# Neural-network predictions for materials that may not exist

hexagonal WRu3 (P63/mmc, no. 194), V_Ru migration, path: the easiest
functional: ML-r2SCAN on a learned potential's paths
diffusion energy barrier: 1.88 eV

MgZn3Te4 (P-43m), Te migration by the interstitial mechanism, path: the easiest
functional: ML-HSE06 on a learned potential's paths
diffusion energy barrier: 0.21 eV

trigonal ScIn2O2 (P-3m1, no. 164), V_O migration, path: the easiest
functional: ML-r2SCAN on a learned potential's paths
diffusion energy barrier: 1.48 eV

In2S3 (P61), S migration by the interstitial mechanism, path: the easiest
functional: ML-HSE06 on a learned potential's paths
diffusion energy barrier: 0.60 eV

cubic Ta4C3N (Pm-3m, no. 221), N_i migration, path: the easiest
functional: ML-r2SCAN on a learned potential's paths
diffusion energy barrier: 1.11 eV

RbHgTlTe (P2/c), Rb migration by the vacancy mechanism, charge: 1, path: the easiest
functional: ML-HSE06 on a learned potential's paths
diffusion energy barrier: 0.49 eV

BaMg4CdSn2Se10 (P-43m), Mg migration by the interstitial mechanism, charge: 2, path: the easiest
functional: ML-r2SCAN+rVV10 on a learned potential's paths
diffusion energy barrier: 0.89 eV

CaRhF6 (R-3), F migration by the vacancy mechanism, charge: -1, path: the easiest
functional: ML-HSE06 on a learned potential's paths
diffusion energy barrier: 0.46 eV